Surrogate-model predictions

Ca$_4$As$_2$O(001)/ZnV$_2$O$_6$(001); surrogate r2SCAN+rVV10; interface separation energy: 1.4 J/m2
TmMg(100)/ErMg(111); surrogate r2SCAN+rVV10; interface separation energy: 2.3 J/m2
Ti$_2$AlN(0001)/Mg$_2$Si(110); surrogate r2SCAN+rVV10 (remark: this method failed a lab check: work of separation); interface separation energy: 2.9 J/m2
NiB(010)/CaCN$_2$(01$\bar{1}$2); surrogate r2SCAN+rVV10 (remark: this method failed a lab check: work of separation); interface separation energy: 0.8 J/m2
TaNi$_2$(001)/InAs(110); surrogate r2SCAN+rVV10 (remark: this method failed a lab check: work of separation); interface separation energy: 2.6 J/m2
HgIn(01$\bar{1}$2)/Ni$_3$Ge(110); surrogate r2SCAN+rVV10; interface separation energy: 3.3 J/m2
Bi(01$\bar{1}$2)/Ac(111); surrogate r2SCAN+rVV10; interface separation energy: 1.8 J/m2
P63/mcm Hf5Al3N(10-10) on P63/mmc Mg(0001); surrogate r2SCAN+rVV10; interface separation energy: 1.9 J/m2